Estimates, from a fitted model

Columns: ML-estimated band gap [electron-volts]; ML-estimated volume per atom [Å³/atom]; ML-estimated Debye temperature [K]
Al₆Mn₃Ca₉Sb₂P₁₂ 1.22 21.7 359
W₂BiPrO₉ 3.28 14.17 308
Mg₀.₉Zn₀.₁Cu₂O₃ 1.12 9.92 465
Bi₃SbI₁₂ 1.75 42.6 107
AgRbPSe₃ 2.16 28.0 159
NdSeBrO₃ 4.36 18.52 249
CoSc₅O₈ 3.32 11.42 635
Tb4GaAsS9 2.29 21.5 290